Estimates, from a fitted model

The ML-estimated lattice constant a of cubic Ag2ZnSc (space group #225) is 6.58 ångströms.